This document contains no calculations or measurements, only machine-learned estimates of what each named method would give. Some random noise has been added.

The predicted capture energy (drop in energy on adding one neutral interstitial to the neutral cluster) for Si containing an extra H atom between lattice sites attached to the SeV cluster, using estimated hybrid DFT (HSE06), is 2.9 eV.
The table lists the estimated hybrid DFT (HSE06) pair binding energy for neutral pair from neutral constituents (energy cost of separating the pair) for the Bi_Si–O_Si complex in zinc-blende SiGe (No. 216, compositionally ordered alloy) as 0.4 eV.
Using estimated hybrid DFT (HSE06), we find that the stepwise interstitial binding energy for an extra Ti atom between lattice sites added to a vacancy whose nearest neighbours include four Mg in diamond cubic elemental silicon (#227) (remark: all defects neutral) is 2.6 eV.
Estimated hybrid DFT (HSE06) association energy for neutral defects (isolated defects minus complex) for the W_Si–N_i center in silicon (Si): about 2.74 eV.
Question: For Mn on Si's site next to S on Si's site in diamond cubic Si (Fd-3m), what is the binding energy (positive if they attract) (between neutral defects) in estimated hybrid DFT (HSE06)? Answer: 2.35 eV.
Checked the estimated hybrid DFT (HSE06) binding energy of the complex for neutral pair from neutral constituents (positive = bound) for platinum at a substitutional site next to platinum at a substitutional site in Si and got about 0.00 eV.
For a system consisting of C on Ge's site next to Zn on Ge's site in diamond-cubic Ge (Fd-3m), the estimated hybrid DFT (HSE06) complex binding energy (energy released on pairing) for neutral defects is about 0.4 eV.
The estimated hybrid DFT (HSE06) number for the pair binding energy (neutral defects, isolated defects minus complex) of Ge on Si's site next to interstitial Cr in diamond cubic Si (Fd-3m) is 0.1 eV.
Our estimated hybrid DFT (HSE06) estimate of the binding energy of the complex (> 0 is attractive) for neutral defects for an In–Zr defect pair (In(Ge)–Zr(i)) in germanium (Ge) is 1.8 eV.
Based on estimated hybrid DFT (HSE06), the pair binding energy (neutral defects, energy released on pairing) for a defect pair of a substitutional Sn dopant and a substitutional Bi dopant in diamond-cubic Ge (Fd-3m) is estimated at 0.1 eV.
The estimated hybrid DFT (HSE06) result for the sequential binding energy (energy with which the preformed neutral cluster holds one further neutral interstitial) of one Mo atom in an interstitial position added to a vacant site bordered by two Te in substitutional positions in diamond cubic Si (Fd$\bar{3}$m) is 2.02 eV.
